compound  space group  case  functional  remark  defect formation energy at mid-gap [eV]
Al1 F6 Na1 Zn1  P-31c, trigonal  F-site vacancy (VF), in the growth that favours it most  ML-r²SCAN with HSE06 band edges  further charges may be stable  0.57
Mg3WN4  Pmn21  interstitial Mg, in the growth that favours it most  ML-r²SCAN with HSE06 band edges  further charges may be stable  2.46
calcium indium sulfide (CaIn<sub>2</sub>S<sub>4</sub>)  Cccm, orthorhombic  Ni-for-In substitution (NiIn), in the growth that favours it most  ML-r²SCAN with HSE06 band edges  further charges may be stable  0.86
Au2InAlTe4  I-4  Tm on Au's site, in the growth that favours it most  ML-r²SCAN with HSE06 band edges  further charges may be stable  1.97